Surrogate-model predictions

cubic ZrB12 (100) on tetragonal CaMoO4 (001) was studied in surrogate r2SCAN+rVV10 (remark: this method failed a lab check: work of separation), where its ideal work of separation (W_sep) equals 1.51 J m-2.

Pm-3m YPt3(100) on I4/mcm SrS2(112) was studied in surrogate r2SCAN+rVV10 (remark: this method failed a lab check: work of separation), where its ideal work of separation (W_sep) equals 1.8 J m-2.